| crystal | space group | method | result |
|---|---|---|---|
| BaSr2ScBi2F15 | P2/m | ML-r2SCAN+U | largest phonon band gap 8 cm^-1 |
| CaLa2InPt2Sn3 | P21 | ML-r2SCAN | R(650 nm) 53.0 % |
| Ni2NpF6 | P-3m1 | ML-r2SCAN+rVV10 | effective mass of holes in the a–b plane 22.6 m0 |
| TiRh4Sn3 | I4/mmm | ML-r2SCAN | σ_abs/V for a small spherical nanoparticle in water at λ = 700–1350 nm 4.39 μm²/μm³ |